Machine-learning estimates for real and hypothetical materials (not simulated directly).

compound	functional	n-type barrier height [eV]
TiAl(101) on Ta2O5(100) (B-type pentoxide structure)	ML-r2SCAN+rVV10 with HSE06 band edges	0.7
Re(0001)/Mg-terminated KMgF3(001) interface	ML-r2SCAN+rVV10 with HSE06 band edges	4.7